Learned estimates of DFT results for known or invented materials (not first-principles results):

SrInPd4Si4 (space group P4/mmm) / ML-r²SCAN / elastic constant C12 69 GPa
Sc3IrPd2Ge3 (space group P-62m) / ML-r²SCAN / elastic constant C12 98 GPa
ScPd4Ge (space group C2/m) / ML-r²SCAN / elastic constant C12 139 GPa
Ca2CoGa8 (space group P4/mmm) / ML-r²SCAN / elastic constant C12 29 GPa
Al2Ag9Sn (space group P3m1) / ML-r²SCAN+rVV10 / elastic constant C12 86 GPa
ZrOs (space group Pm-3m) / ML-r²SCAN / elastic constant C12 124 GPa
Mg2InMoO6 (space group P1) / ML-r²SCAN+U / elastic constant C12 127 GPa
Mg2Mn3AlS8 (space group C2/m) / ML-r²SCAN / elastic constant C12 52 GPa
Sc4Gd2O9 (space group P-3c1) / ML-r²SCAN / elastic constant C12 145 GPa
Al3Zn8CrRh24 (space group C2/c) / ML-r²SCAN / elastic constant C12 170 GPa
PdCr4Se8 (space group F-43m) / ML-r²SCAN / elastic constant C12 51 GPa
Sr2Ni3GaSi2 (space group P3m1) / ML-r²SCAN / elastic constant C12 75 GPa
Ba5Al4Se10 (space group Fmm2) / ML-r²SCAN+rVV10 and r²SCAN / elastic constant C12 21 GPa
Zr7Ta6TiNi (space group P63/mmc) / ML-r²SCAN / elastic constant C12 109 GPa
MgY3(SO4)6 (space group R3) / ML-r²SCAN / elastic constant C12 19 GPa
V3Fe3Co2Si6Ir2 (space group R3m) / ML-r²SCAN / elastic constant C12 142 GPa
TmMn3Cd2In (space group C2/m) / ML-r²SCAN / elastic constant C12 47 GPa
CeRu2Al10 (space group Cmcm) / ML-r²SCAN / elastic constant C12 63 GPa
scheelite-type yttrium orthophosphate / ML-r²SCAN / elastic constant C12 123 GPa
Y5Ni4Al (space group P4/m) / ML-r²SCAN / elastic constant C12 61 GPa
Fr2BiCuCl6 (space group Fm-3m) / ML-r²SCAN+rVV10 / elastic constant C12 26 GPa
Mg4V (space group I41/amd) / ML-r²SCAN / elastic constant C12 16 GPa
As2O2F3 (space group C2/c) / ML-r²SCAN / elastic constant C12 11 GPa
VSb2F8 (space group C2/c) / ML-r²SCAN+U / elastic constant C12 15 GPa